# Neural-network predictions

| formula | functional | remark | electron barrier [eV] |
|---|---|---|---|
| Zr(0001)/1L MoTe2 contact | ML-r2SCAN+rVV10 with HSE06 band edges | this method failed a lab check | 0.58 |
| TaC(100)/1L BiOCl contact | ML-r2SCAN+rVV10 with HSE06 band edges | this method failed a lab check | -0.49 |
| TaN(110)/1L PbI2 contact | ML-r2SCAN+rVV10 with HSE06 band edges | this method failed a lab check | 1.04 |
| PdTe2/1L GaTe contact | ML-r2SCAN+rVV10 with HSE06 band edges | this method failed a lab check | 1.03 |
| Ni(100)/1L Sb2Te3 contact | ML-r2SCAN+rVV10 with HSE06 band edges | this method failed a lab check | -0.18 |
| monolayer MoSSe (Se side down) on Cu3Au(111) | ML-r2SCAN+rVV10 with HSE06 band edges | this method failed a lab check | 0.76 |
| IrTe2/1L ZrNCl contact | ML-r2SCAN+rVV10 with HSE06 band edges | this method failed a lab check | 0.45 |
| W(110)/1L SnO contact | ML-r2SCAN+rVV10 with HSE06 band edges | this method failed a lab check | 1.75 |
| monolayer InSe on Ir(100) | ML-r2SCAN+rVV10 with HSE06 band edges | this method failed a lab check | 0.75 |
| monolayer α-In2Se3 (tetrahedral In down) on Sn(101) | ML-r2SCAN+rVV10 with HSE06 band edges | this method failed a lab check | 0.32 |
| monolayer PdS2 on ZrTe2 | ML-r2SCAN+rVV10 with HSE06 band edges | this method failed a lab check | 0.99 |
| monolayer WSe2 on VTe2 | ML-r2SCAN+rVV10 with HSE06 band edges | this method failed a lab check | 1.30 |
| monolayer Bi2Te3 on Ta(111) | ML-r2SCAN+rVV10 with HSE06 band edges | this method failed a lab check | -0.59 |
| monolayer α-In2Se3 (octahedral In down) on Sc(0001) | ML-r2SCAN+rVV10 with HSE06 band edges | this method failed a lab check | 0.13 |
| monolayer PtTe2 on Cr(100) | ML-r2SCAN+rVV10 with HSE06 band edges | this method failed a lab check | 1.18 |
| Ru(11-20)/1L GaSe contact | ML-r2SCAN+rVV10 with HSE06 band edges | this method failed a lab check | 1.04 |
| monolayer PbI2 on Ir(111) | ML-r2SCAN+rVV10 with HSE06 band edges | this method failed a lab check | 0.38 |
| Re(10-10)/1L ZrSe2 contact | ML-r2SCAN+rVV10 with HSE06 band edges | this method failed a lab check | 0.43 |
| ZrC(100)/1L ZrS2 contact | ML-r2SCAN+rVV10 with HSE06 band edges | this method failed a lab check | 0.27 |
| As(0001)/1L PdS2 contact | ML-r2SCAN+rVV10 with HSE06 band edges | this method failed a lab check | 0.55 |
| monolayer PtTe2 on VS2 | ML-r2SCAN+rVV10 with HSE06 band edges | this method failed a lab check | 0.91 |
| monolayer HfSe2 on Ti(10-10) | ML-r2SCAN+rVV10 with HSE06 band edges | this method failed a lab check | 0.37 |
| monolayer WSSe (Se side down) on Ag(110) | ML-r2SCAN+rVV10 with HSE06 band edges | this method failed a lab check | 0.64 |
| NiSi2(110)/1L GaTe contact | ML-r2SCAN+rVV10 with HSE06 band edges | this method failed a lab check | 0.86 |